Q: What does ML-DFT-r2SCAN give for Cu7Se4 (space group #35)?
A: The estimated electronic band gap is 0.0 eV.